ML estimates for known or invented materials (not first-principles results).

formula & functional & remark & work of separation [J/m²] \\
\hline
TiSi$_{2}$(010) (C54 type)/K(110) interface & ML-r2SCAN+rVV10 & this method failed a lab check & 0.91 \\
V-terminated aluminium diboride-structured VB$_{2}$(0001)/CoAl(110) interface & ML-r2SCAN+rVV10 & this method failed a lab check & 4.97 \\
orthorhombic perovskite-structured NaTaO$_{3}$(120)/CuPd(110) interface & ML-r2SCAN+rVV10 & this method failed a lab check & 0.82 \\
Co(0001) on MoSi2(001) (molybdenum disilicide structure) & ML-r2SCAN+rVV10 & this method failed a lab check & 4.12 \\
Hf-terminated orthorhombic perovskite-structured SrHfO$_{3}$(010)/Ca(001) interface & ML-r2SCAN+rVV10 & this method failed a lab check & 1.50 \\
W(110) on NaCl(110) (rock salt structure) & ML-r2SCAN+rVV10 & this method failed a lab check & 0.63 \\
rock salt-structured NbN(110)/K(110) interface & ML-r2SCAN+rVV10 & this method failed a lab check & 1.14 \\
rock salt-structured MgO(001)/Ru(0001) interface & ML-r2SCAN+rVV10 & this method failed a lab check & 0.88 \\
ThH2-structured Pt$_{2}$Si(101)/Cu(001) interface & ML-r2SCAN+rVV10 & this method failed a lab check & 2.92 \\
calcium hexaboride-structured LaB$_{6}$(111)/CuAu(101) interface & ML-r2SCAN+rVV10 & this method failed a lab check & 1.77 \\
cubic perovskite-structured KTaO$_{3}$(110)/Li(110) interface & ML-r2SCAN+rVV10 & this method failed a lab check & 1.50 \\
Mo(110) on MoO3(100) (molybdite structure) & ML-r2SCAN+rVV10 & this method failed a lab check & 2.56 \\